Rough figures, taken from calculations and perturbed at random

formula	symmetry	case	theory	remark	result
baddeleyite-type HfO2	-	La on Hf's site next to N on O's site	approximate HSE06	La_Hf–N_O(+2) has rearranged away from the named sites; the host may rearrange around La_Hf–N_O(+2); La_Hf–N_O(+1) has rearranged away from the named sites; the host may rearrange around La_Hf–N_O(+1)	location of ε(+2/+1) above the valence band edge 1.63 eV
alpha-quartz SiO2	P3221	nearest-neighbour pair of Zr substituting for Si and Mg occupying one Si site	approximate HSE06	-	binding energy (positive if they attract) (Mg_Si(-2) + Zr_Si(0) → Mg_Si–Zr_Si(-2)) -0.17 eV